Surrogate-model predictions

Bi(0001) on a CoSi2(110) substrate by ML-r²SCAN+rVV10 => ideal work of separation 1.1 J m-2
Ca2Sn(001) on a Ca2Si(011) substrate by ML-r²SCAN+rVV10 => ideal work of separation 1.2 J m-2